Estimates from a network trained on simulations (not simulated directly):

SnSiTe<sub>3</sub> [C2, #5] / ML-HSE06 hybrid DFT / estimated band gap 0.90 eV
W<sub>3</sub>Se<sub>5</sub>O<sub>5</sub> [P1, #1] / ML-G0W0 with spin-orbit coupling / estimated band gap 1.27 eV
SrThAs<sub>2</sub> [R-3m, #166] / ML-HSE06 hybrid DFT / estimated band gap 0.83 eV
In4O6F [P-43m] / ML-HSE06 hybrid DFT / estimated band gap 0.00 eV
NaRhP<sub>2</sub>O<sub>7</sub> [P2<sub>1</sub>, #4] / ML-HSE06 hybrid DFT / estimated band gap 3.55 eV
C<sub>8</sub>H<sub>13</sub>NO<sub>3</sub>S [P2<sub>1</sub>, #4] / ML-HSE06 hybrid DFT / estimated band gap 5.81 eV
Y(SO<sub>4</sub>)(OH) [P-1, #2] / ML-HSE06+D3 / estimated band gap 7.67 eV
Cd<sub>5</sub>In<sub>2</sub>Sn<sub>5</sub>O<sub>18</sub> [P2<sub>1</sub>/m, #11] / ML-HSE06 hybrid DFT / estimated band gap 2.39 eV
Cu6V2SeS7 [R3m] / ML-HSE06 hybrid DFT / estimated band gap 1.94 eV
AlZn5In5Si2N12 [P-3] / ML-DD-r²SCANH / estimated band gap 1.98 eV
La<sub>3</sub>ScTe<sub>6</sub> [P2<sub>1</sub>/c, #14] / ML-HSE06 hybrid DFT / estimated band gap 1.41 eV
SrLi<sub>4</sub>CaSi<sub>2</sub>Se<sub>8</sub> [I-42m, #121] / ML-HSE06 hybrid DFT / estimated band gap 3.16 eV
C14H14Sn [P-1] / ML-HSE06 hybrid DFT / estimated band gap 3.94 eV
Ca2BiPtO6 [P21/c] / ML-HSE06 hybrid DFT / estimated band gap 0.12 eV
AlGeH<sub>3</sub>CO<sub>3</sub> [R-3, #148] / ML-HSE06 hybrid DFT / estimated band gap 5.99 eV
K<sub>2</sub>S<sub>2</sub>O<sub>8</sub> [P2<sub>1</sub>/c, #14] / ML-HSE06 hybrid DFT / estimated band gap 6.13 eV
NiAsSe [P2<sub>1</sub>/c, #14] / ML-HSE06 hybrid DFT / estimated band gap 0.00 eV
Cr<sub>3</sub>Ge<sub>2</sub>C<sub>2</sub> [P2/c, #13] / ML-HSE06 hybrid DFT / estimated band gap 0.00 eV
C20H18O2 [P-1] / ML-DD-RSH-CAM / estimated band gap 4.82 eV
SnReO<sub>4</sub>Cl [Pmn2<sub>1</sub>, #31] / ML-HSE06 hybrid DFT / estimated band gap 3.68 eV
Zn<sub>3</sub>MgTe<sub>4</sub> [P-43m, #215] / ML-DD-RSH-CAM with spin-orbit coupling / estimated band gap 2.59 eV
Ni2CoO4 [P312] / ML-HSE06 hybrid DFT / estimated band gap 1.46 eV
MgWO<sub>3</sub>(TeO<sub>3</sub>) [R3, #146] / ML-HSE06 hybrid DFT / estimated band gap 4.50 eV
Ca<sub>8</sub>AlGa<sub>7</sub>Au<sub>24</sub> [P4/mbm, #127] / ML-HSE06 hybrid DFT / estimated band gap 0.00 eV